Estimates, from a fitted model

Columns: ML-estimated formation enthalpy [eV/atom]; ML-estimated mean atomic volume [Å³]; ML-estimated bulk modulus [GPa]
Na7Ag3Mo6O23 | -1.88, 13.81, 53
Gd3Y11 | -0.09, 32.6, 39.7
Y3Te4 | -1.61, 31.0, 49.3
EuZrTi3S9 | -1.66, 20.7, 57
SrBi2O4 | -1.82, 18.19, 26.5
Sr3Nb3Re2O5F25 | -3.05, 14.71, 33.4
Al2Ti3 | -0.37, 16.71, 112
SnMo2S2O12 | -1.64, 14.23, 27.1